Compound  Method  Interface energy [J/m²]
Co₂Si/BAs(001) Schottky junction  ML-DFT (r2SCAN)  1.6
Pt2Sn3 on c-BN(001)  ML-DFT (r2SCAN)  4.8
ScP/CdTe(001) Schottky junction  ML-DFT (r2SCAN)  0.5
PdAs₂/AlGaAs₂(001) Schottky junction  ML-DFT (r2SCAN)  1.0
Au₅Sn/ZnS(001) Schottky junction  ML-DFT (r2SCAN)  0.5
NiSi/Ge(100) Schottky junction  ML-DFT (r2SCAN)  1.3
YAs on 6H-SiC(0001)  ML-DFT (r2SCAN)  2.2
VPt₂/ZnTe(001) Schottky junction  ML-DFT (r2SCAN)  1.2